ML-r²SCAN predicts that a (111)-oriented surface of BiZn4Ga (C2/m) has an adsorption energy of F by r2SCAN of -0.77 eV. ML-r²SCAN gives the (001) surface of La3Nb2N6 (I4/mmm) an adsorption energy of F by r2SCAN of -2.45 eV.